Estimates, from a fitted model

Columns: ML-estimated band-gap energy [eV]; ML-estimated average atomic volume [Å³/atom]; ML-estimated bulk modulus [gigapascals]; ML-estimated linear thermal expansion coefficient [10⁻⁶/K]
Ti0.9O0.1S2: 0.77, 18.93, 48, 17
K6Ta0.68Nb3.32S25: 1.95, 24.7, 19, 26
barium strontium aluminum oxide (Ba₀.₀₆Sr₀.₉₄Al₄O₇): 6.21, 13.05, 120, 5.5
CrGaO₈Zn₅: 3.17, 11.34, 160, 6.1
Sn0.99Ge0.01Se2: 1.18, 25.8, 33, 12
Sn2SbS1.82Te0.18I3: 1.49, 33.3, 20, 22
niobium thallium iron sulfide (NbTl₃FeS₅): 1.38, 25.1, 31, 17
Te₃Br₈: 2.09, 34.3, 11, 34
Cu2Al2GeS6: 2.52, 19.32, 64, 9
TiSe₁.₆O₀.₄: 0.19, 20.2, 40, 17
copper cobalt oxide (Cu₁.₇₆Co₀.₂₄O): 2.29, 12.57, 110, 2.9
sodium indium selenide (Na₃InSe₃): 2.47, 27.1, 23, 25
Pnma Al2Se2.25S0.75: 3.40, 24.8, 33, 12
WS₁.₄₆Se₀.₅₄: 1.92, 18.40, 58, 7.5
Hg₂Sr₂As₂O: 0.64, 23.3, 51, 18
Cc Nb₂K₃SbS₁₁: 2.01, 25.4, 19, 27